Approximate values: calculated results with some random noise added.

If you need the metastable (2+/+) charge transition level above the VBM for a C–Li defect pair (CN–LiAl) in wurtzite AlN (remark: C_N–Li_Al(+2) has rearranged away from the named sites; C_N–Li_Al can rearrange into a lower defect), approximate HSE06 hybrid DFT gives 1.98 eV.
For Se for Ge in plane 4 (site 1, with 4 Ge as neighbours) at a contact of amorphous Ti0.50Ge0.50 on Ge, sample 1, the approximate r2SCAN (VASP, relaxed) Φ_Bn shift is -0.83 eV.
With approximate r2SCAN meta-GGA, the dopant segregation energy (interface minus Si bulk) for tellurium occupying Ge or Si lattice sites at the interface of Si0.75Ge0.25 on (001)-oriented silicon (areal density 1.69 × 10¹⁴ cm⁻²) (remark: the alloy is an ordered stand-in) is about -0.08 eV.
Within the approximate r2SCAN+rVV10 with HSE06 band edges approximation, the valence-band offset (CaSO4 minus InPO4) for CaSO4 (001) [Cmcm] deposited on InPO4 (001) [Cmcm] takes the value 0.2 eV.
Our approximate HSE06 with spin–orbit coupling estimate of the conduction-band offset (AlAs minus Al0.375Ga0.625As0.875P0.125) for the junction between Al0.375Ga0.625As0.875P0.125 and AlAs, pseudomorphic on GaAs(110) is about -0.11 eV.
The approximate HSE06 with spin–orbit coupling functional places the valence-band offset (Al0.3125Ga0.6875N minus Al0.9375Ga0.0625N) for the junction between AlGaN (Al content 31.25%) and AlGaN (Al content 93.75%), pseudomorphic on GaN(0001) (remark: this method failed a lab check: barrier for holes) at 0.40 eV.
Turning to the junction between ZnCdS (Zn content 25%) and ZnMgS (Zn content 6.25%), pseudomorphic on Zn0.25Cd0.75S(001), the approximate HSE06 with spin–orbit coupling valence-band offset (Zn0.25Cd0.75S minus Zn0.0625Mg0.9375S) amounts to 0.99 eV.
Within approximate HSE06 hybrid DFT, the (2+/+) charge transition level below the CBM for N on O's site in beta-Ga2O3 (C2/m) comes to about 3.26 eV.
